Machine-learning estimates, not calculations

Within estimated r²SCAN+rVV10, hexagonal BN(0001)/KLaS2(0001) is found to have a work of separation of 0.2 J/m².
Ga(010)/MgO(001) was studied in estimated r²SCAN+rVV10 (remark: this method failed a lab check: a work of adhesion's change between two substrates), where its work of separation equals 0.4 J/m².
Within estimated r²SCAN+rVV10, TiRe(100)/tetragonal GeO2(100) (remark: this method failed a lab check: work of separation) is found to have a work of separation of 2.8 J/m².
Ho(0001)/NbAs(001) was studied in estimated r²SCAN+rVV10, where its work of separation equals 3.8 J/m².
Fddd RuAl2(101) on R-3 ZnPtF6(01-12) was studied in estimated r²SCAN+rVV10, where its work of separation equals 1.9 J/m².
Within estimated r²SCAN+rVV10, BaNbO3(111)/ScAl3N4(010) [wurtzite (11-20)] (remark: this method failed a lab check: work of separation) is found to have a work of separation of 2.3 J/m².
I4/mmm Gd2BiO2(001) on I4/mmm TiAl3(001) was studied in estimated r²SCAN+rVV10, where its work of separation equals 3.1 J/m².
Within estimated r²SCAN+rVV10, Sc2Si2O7(110)/Si(100) is found to have a work of separation of 0.7 J/m².
Within estimated r²SCAN+rVV10, Ce(001)/LiTaO3(11−20) (remark: this method failed a lab check: a work of adhesion's change between two substrates) is found to have a work of separation of 2 J/m².
Ibam SiS2(010) on R-3c LaAlO3(01-12) was studied in estimated r²SCAN+rVV10, where its work of separation equals 0.4 J/m².
BiTi8O7(010)/Ir2P(100) was studied in estimated r²SCAN+rVV10, where its work of separation equals 3.8 J/m².
Ru(0001) on TiSi(001) (FeB structure) was studied in estimated r²SCAN+rVV10 (remark: this method has passed no lab check, and failed one on pairs that react), where its work of separation equals 4.6 J/m².
Within estimated r²SCAN+rVV10, ZnSnSb2(110)/ZrCoBi(110) is found to have a work of separation of 2.1 J/m².
Within estimated r²SCAN+rVV10, Fe(100)/NaF(100) (remark: this method failed a lab check: work of separation) is found to have a work of separation of 0.2 J/m².
Ta(111)/WTe2(001) was studied in estimated r²SCAN+rVV10, where its work of separation equals 1.7 J/m².
Within estimated r²SCAN+rVV10, P2/c MgWO4(010) on F-43m BP(110) is found to have a work of separation of 0.4 J/m².
Within estimated r²SCAN+rVV10, Sc2O2S(0001)/Mg3NF3(100) is found to have a work of separation of 0.9 J/m².
Within estimated r²SCAN+rVV10, LaRu2(100)/HfB2(11-20) is found to have a work of separation of 4.3 J/m².
Co2Al9(101)/Cu2GeTe3(101) was studied in estimated r²SCAN+rVV10, where its work of separation equals 1.8 J/m².
Within estimated r²SCAN+rVV10, VTc(110)/AlSb(110) (remark: this method failed a lab check: work of separation) is found to have a work of separation of 2.7 J/m².
Within estimated r²SCAN+rVV10, Nb(110)/TiRu(100) is found to have a work of separation of 4.8 J/m².
Within estimated r²SCAN+rVV10, Co(0001) on SiO2(001) (α-cristobalite structure) (remark: this method failed a lab check: a work of adhesion's change between two substrates) is found to have a work of separation of 2 J/m².
Te(10-10)/CuSbS2(100) was studied in estimated r²SCAN+rVV10, where its work of separation equals 0.3 J/m².
tetragonal GeO2(101)/BeO(10-10) was studied in estimated r²SCAN+rVV10, where its work of separation equals 1.7 J/m².
HfMo2(110)/Os(0001) was studied in estimated r²SCAN+rVV10, where its work of separation equals 5.4 J/m².
Within estimated r²SCAN+rVV10, AuSn(10-10)/TiAl3(101) is found to have a work of separation of 2.4 J/m².
Within estimated r²SCAN+rVV10, MoP2(021)/cubic NbN(100) is found to have a work of separation of 1.9 J/m².
Cu(100)/orthorhombic SrZrO3(101) was studied in estimated r²SCAN+rVV10 (remark: this method failed a lab check: work of separation), where its work of separation equals 1.4 J/m².
Within estimated r²SCAN+rVV10, TaO2(100)/Ba2CaWO6(101) (remark: this method failed a lab check: work of separation) is found to have a work of separation of 1.6 J/m².
LiPb(11-20)/MoB(001) was studied in estimated r²SCAN+rVV10, where its work of separation equals 1.9 J/m².
V3S(101)/AcH2(110) was studied in estimated r²SCAN+rVV10, where its work of separation equals 1.6 J/m².
P-6m2 MoC(10-10) on P3121 IrGe4(10-11) was studied in estimated r²SCAN+rVV10, where its work of separation equals 2.4 J/m².